Q: What does ML-HSE06 hybrid DFT give for a Ti atom occupying a Zn lattice site (TiZn) in CdZnGe2P4 (space group I-4, no. 82) (remark: further charges may be stable)?
A: The transition level above valence band (+1/0) is 0.8 eV.

Task: estimate the ML-r2SCAN meta-GGA result for Sc3SiS2 (space group Immm).
Answer: formation energy -1.7 eV/atom

Task: estimate the ML-r²SCAN+rVV10 result for monolayer WSi2N4 on VTe2.
Answer: unrelaxed work of separation 0.3 J/m²

Task: estimate the ML-r2SCAN meta-GGA result for CaNb in contact with a-HfO2 (remark: a learned potential made the glass; this method failed a lab check).
Answer: effective work function 3.2 eV

Task: estimate the ML-r²SCAN+rVV10 with HSE06 band edges result for antisite Be on the Hg sublattice (BeHg) in HgBeSe2 (space group P-4m2, no. 115) (at the defect's most favorable μ limit) (remark: further charges may be stable).
Answer: formation energy with Fermi level in mid gap 0.0 eV

Task: estimate the ML-r2SCAN meta-GGA result for V4Rh5Pt4 (space group I4/m, no. 87).
Answer: predicted band gap 0.0 eV

Q: What does ML-r²SCAN with HSE06 band edges give for a B atom occupying a Si lattice site (BSi) in Ti2Pt2SnSi (space group Pm, no. 6) (remark: further charges may be stable)?
A: The transition level above valence band (+1/0) is 0.1 eV.

Q: What does ML-r2SCAN meta-GGA give for Ag2Au7Ga2 (space group Immm)?
A: The bulk modulus is 121 GPa.

Task: estimate the ML-r2SCAN meta-GGA result for BaPtIn2 (space group Cmcm).
Answer: shear modulus 25 GPa

Q: What does ML-r²SCAN+rVV10 with HSE06 band edges give for CoPt(101) [P4/mmm]/CaGeN2(101) [I-42d] (remark: this method failed a lab check)?
A: The electron barrier is 2.4 eV.

Q: What does ML-r²SCAN+rVV10 give for ethylene glycol (C2H6O2)?
A: The hole mass is 7 m_e.

Task: estimate the ML-r2SCAN meta-GGA result for LaScRe3Ge4 (space group R-3m, no. 166).
Answer: predicted band gap 0.0 eV

Task: estimate the ML-r²SCAN+rVV10 result for BaAcAlS4 (space group P2_1/m, no. 11).
Answer: bulk modulus 48 GPa

Task: estimate the ML-r²SCAN+rVV10 result for a CaPtF6(11-20) [R-3]/GaS(0001) [P6_3/mmc] junction (remark: this method failed a lab check).
Answer: work of separation 0.2 J/m²

Q: What does an ML model of a dielectric-dependent hybrid + SOC give for the KTaxSb1−xO3 (x = 0.5)/CaZrO3 interface on PbTiO3(001) (remark: this method failed a lab check)?
A: The hole barrier from the first layer into the second is -0.3 eV.

Q: What does ML-r²SCAN with HSE06 band edges give for a Cl atom occupying an O lattice site (ClO) in Y2Ti2O7 (space group P2_1/c, no. 14) (remark: further charges may be stable)?
A: The transition level above valence band (+1/0) is 4.1 eV.